Estimates for ideal, clean interfaces

Fm-3m PaAs(100) on Fm-3m Rb2TeCl6(110) / ML-r2SCAN+rVV10 (remark: this method failed a lab check: work of separation) / separation work 1.5 J m-2
orthorhombic Rb2S5(001)/cubic RbBr(100) interface / ML-r2SCAN+rVV10 / separation work 0.3 J m-2